Machine-learning estimates, not calculations

Sb(0001) on TiSi-ended Ti5Si3(10−11) (Mn5Si3 structure)
functional: ML-estimated r2SCAN+rVV10
remark: this method has passed no lab check, and failed one on pairs that react
separation work: 1.55 J m-2

Al(111)/CuGaTe2(110) interface
functional: ML-estimated r2SCAN+rVV10
remark: this method failed a lab check: work of separation
ideal work of separation (W_sep): 0.77 J m-2

Fe3Al2Si4(010)/CuAl2(211) interface
functional: ML-estimated r2SCAN+rVV10
ideal work of separation (W_sep): 2.85 J m-2

Ni(110)/Bi2Ru2O7(110) interface
functional: ML-estimated r2SCAN+rVV10
ideal work of separation (W_sep): 2.41 J m-2

LiZnN(110)/ZnWO4(010) interface
functional: ML-estimated r2SCAN+rVV10
ideal work of separation (W_sep): 1.09 J m-2

P63/mcm Zr5Al3C(10-10) on Fm-3m Pd(100)
functional: ML-estimated r2SCAN+rVV10
ideal work of separation (W_sep): 5.14 J m-2

BiGaO3(100)/rhombohedral Ga2O3(10-11) interface
functional: ML-estimated r2SCAN+rVV10
ideal work of separation (W_sep): 1.93 J m-2

P42/mnm ZnF2(100) on P42/mnm MgF2(100)
functional: ML-estimated r2SCAN+rVV10
ideal work of separation (W_sep): 1.81 J m-2

cubic La(100)/BaTe(100) interface
functional: ML-estimated r2SCAN+rVV10
remark: this method failed a lab check: work of separation
ideal work of separation (W_sep): 0.8 J m-2

TmMg(100)/tetragonal YSi2(101) interface
functional: ML-estimated r2SCAN+rVV10
ideal work of separation (W_sep): 2.74 J m-2

LiZn(111)/LaMg3(110) interface
functional: ML-estimated r2SCAN+rVV10
ideal work of separation (W_sep): 1.31 J m-2

TiN(001) on SrHfO3(001) (orthorhombic perovskite structure)
functional: ML-estimated r2SCAN+rVV10
remark: this method failed a lab check: a work of adhesion's change between two substrates
separation work: 1.17 J m-2